Surrogate-model predictions

According to estimated r²SCAN+rVV10, an Ag(100)/RbTmS₂(10-14) junction (remark: this method failed a lab check: work of separation) has an ideal work of separation of 0.91 J m⁻². According to estimated r²SCAN+rVV10, the Cu(111)/B-terminated CuAl2-structured Ta₂B(001) interface (remark: this method has passed no lab check, and failed one on pairs that react) has an ideal work of separation of 3.68 J m⁻².